Rough figures, taken from calculations and perturbed at random.

The approximate r²SCAN (VASP, unrelaxed) ΔE_seg (bulk reference) for Sb for Si in plane 1 (site 1, with 4 Si as neighbours) at a contact of amorphous Pt0.50Si0.50 on Si, sample 1 is -1.1 eV.
Applied to a Σ5(310) Mo grain boundary with S at interstitial sites 1 and 3, approximate r²SCAN (Ansatz, on a learned potential's structure, coarse mesh) gives the segregation energy per defect as -2.14 eV.
The predicted binding energy (energy released on pairing) for neutral pair from neutral constituents for a Ti substitutional on Ga next to a vacant O site (Ti_{Ga}–Va_{O}) in beta-Ga2O3 (C2/m), using approximate HSE06, is -0.6 eV.
Approximate HSE06 peak energy of the highest guest-atom jump for C migration by the vacancy mechanism in MgO (Fm-3m, rock-salt, on O's site, paired with a vacancy of O, charge -2): about 4.71 eV.
What does approximate r²SCAN give for the upper bound to the energy barrier for migration in three dimensions of diffusion of O-site N via O vacancies in monoclinic ZrO2 (P21/c, charge state +1)? about 1.99 eV.
We report the approximate HSE06 Em in the (0 0 1) plane for diffusion of Be-site Na via Be vacancies in wurtzite BeO (P63mc, charge state -3) (remark: The guest and the vacancy have formal charges of one sign, so they may repel, and be kept together only by the definition) as 1.7 eV.
For reference, the approximate HSE06 segregation energy from bulk AlN for In in place of Al or Ga at the interface of AlN on GaN(0001) (2.85×10¹⁴ per cm²) is about -0.07 eV.
For substitutional Bi next to a Ge vacancy (Bi_{Ge}–Va_{Ge}) in diamond-cubic Ge (Fd-3m), the approximate HSE06 binding energy (energy released on pairing) for neutral pair from neutral constituents is 1.86 eV.
With the approximate r²SCAN functional, the segregation energy from bulk GaAs for the Si-on-Al or Si-on-Ga substitutional defect at the interface of Al0.5Ga0.5As on (001) GaAs (1.56×10¹⁴ per cm²) works out to 0.0 eV.
The approximate HSE06 3D migration energy barrier Em for O migration by the vacancy mechanism in SiC (F-43m, 3C, on Si's site, paired with a vacancy of Si, charge -2, unpaired electrons: 2) (remark: If the spin changes on the way, to 0 unpaired electrons, the barrier in r2SCAN could be as low as 6.79 eV; If the spin changes on the way, to 0 unpaired electrons, the barrier in HSE06 could be as low as 6.85 eV; In r2SCAN, in the smaller cell, this record's own spin lies at only 7.41 eV at the highest saddle of the path with 0 unpaired electrons) is 8.26 eV.
System: diffusion of Y-site Be via Y vacancies in bixbyite Y2O3 (Ia-3, charge state -4) (remark: The guest and the vacancy have formal charges of one sign, so they may repel, and be kept together only by the definition); functional: approximate HSE06; 3D migration energy barrier Em: 2.8 eV.
The approximate HSE06 functional places the binding energy (energy released on pairing) for Fermi level at the host's own trapped hole's level for a Sn substitutional on Hf next to the Li interstitial (Sn_{Hf}–Li_{i}) in monoclinic HfO2 (P21/c) at 0.3 eV.
For a tetragonal Zr9S2(110) contact on tetragonal Bi2O2Te(101) (remark: this method failed a lab check: a barrier's change between two metals on one substrate), approximate r²SCAN+rVV10 with HSE06 band edges gives the electron injection barrier as -0.59 eV.
For the valence band offset Ev(GaAs0.3125Sb0.6875) − Ev(In0.875Al0.125As) of the GaAs1−xSbx (x = 0.6875)/InxAl1−xAs (x = 0.875) interface grown on InP(110), approximate HSE06 + spin-orbit coupling yields about 0.61 eV.
Going by approximate r²SCAN+rVV10 with HSE06 band edges, the conduction band offset Ec(LuNbO4) − Ec(Si2N2O) for the monoclinic LuNbO4(010)/orthorhombic Si2N2O(110) heterointerface should be about -3.2 eV.
